monoclinic Na4CsI5 (space group C2, monoclinic) by ML-r²SCAN+rVV10 -> energy of formation -1.5 eV/atom
monoclinic AlPt2Ba2 (space group C2/c, monoclinic) by ML-r²SCAN -> energy of formation -0.9 eV/atom